Note: every value here is a machine-learned estimate of the named method's result; none was calculated or measured. Some random noise has been added.

With ML-predicted r2SCAN+rVV10, the separation energy per unit area (after relaxation, impurity kept on the side that minimizes the energy) for Ru(0001) on rock salt-type MgO(001) with 8.0e14 atoms/cm² of S between them (remark: this method failed a lab check: a work of adhesion's change between two substrates) is about 0.81 J/m2.
Based on ML-predicted r2SCAN+rVV10, the interfacial work of separation (both surfaces relaxed, impurity retained by the one that binds it more strongly) for HfO2(-111) (baddeleyite structure) coated with Pd(001), with 10.7 atoms of Si per square nanometre at the boundary (remark: this method failed a lab check: a work of adhesion's change between two substrates) is estimated at 1.54 J/m2.
For Hf0.5Zr0.5O2 in hafnia's polar orthorhombic form, with Hf and Zr in alternate (001) planes containing Br on the O sublattice and Re occupying one Zr site as nearest neighbours (remark: all defects neutral), the ML-predicted HSE06 pairwise binding energy is 3.9 eV.
For the complex binding energy (sum of the two neutral formation energies minus that of the neutral pair) for the Sn-on-Si substitution and the S_Ge substitutional defect in adjacent positions in the SiGe, ordered as zinc blende (the real alloy is random) lattice, the ML-predicted HSE06 value is about 0.55 eV.
Q: What is the ML-predicted HSE06 total binding energy (energy released on assembling the neutral cluster from isolated neutral defects) for a monovacancy with one In and two Te substituted in its first shell in Si? A: 7.43 eV.
The entry for Zr occupying one Ga site and one Hf atom in an interstitial position in adjacent positions in the GaN (P63mc) lattice records the ML-predicted HSE06 neutral-state binding energy as -0.04 eV.
In the ML-predicted r2SCAN description of IrSi on Si(110) with one Ga atom in place of a host Si atom at the interface (remark: an idealized interface), the best-site segregation energy is -0.8 eV.
Turning to Ca occupying one Ge site and Pt at a site normally held by Si on neighbouring sites in SiGe (F-43m) (remark: all defects neutral), the ML-predicted HSE06 defect-defect binding energy amounts to 1.7 eV.
We report the ML-predicted HSE06 pairing energy (isolated neutral defects minus neutral pair, positive if bound) for interstitial Mo and a single F interstitial side by side in zircon, ZrSiO4 as about 5.2 eV.
Based on ML-predicted r2SCAN+rVV10, the work of separation after relaxation for a layer of W(110) on a substrate of WSi2(101) (molybdenum disilicide structure) with 4.9 Cl atoms per square nanometre sandwiched between them (remark: this method has passed no lab check, and failed one on pairs that react) is estimated at about 1.21 J/m2.
Applied to a dopant-vacancy complex of composition Sb3V in Ge (Fd-3m) after capturing a single Co interstitial, ML-predicted HSE06 gives the interstitial trapping energy (energy before capture minus energy after, neutral charge states throughout) as about 2.57 eV.
The short answer is that the ML-predicted r2SCAN+rVV10 relaxed separation work for tetragonal zirconia-type HfO2(001) covered first with 3.9e14 Zr atoms per square centimetre and then with Ta(110) (remark: this method failed a lab check: a work of adhesion's change between two substrates) is 2.0 J/m².
Next is the Nb(110)/V2C(111) (ζ-Fe2N structure) stack with S impurities at 7.8e14 cm⁻² between the layers (remark: not checked against measurements), where ML-predicted r2SCAN puts the interfacial work of separation at 1.71 J/m2.
As for zinc-blende InP with the Nb interstitial sitting right next to an interstitial Cu atom (remark: all defects neutral), the defect-pair binding energy with ML-predicted HSE06 comes out at about 0.4 eV.
We report the ML-predicted r2SCAN interfacial segregation energy (energy at the preferred interface site, taking the semiconductor interior as zero) for one Te atom in place of a host Ge atom at the interface of Ge(110) with an overlayer of CaGe (remark: an idealized interface) as -1.8 eV.
The table lists the ML-predicted r2SCAN segregation energy (minimum dopant energy over interface sites minus its energy within the semiconductor) for the FeGe/Ge(001) heterointerface hosting a single Si atom replacing Ge (remark: an idealized interface) as -0.7 eV.
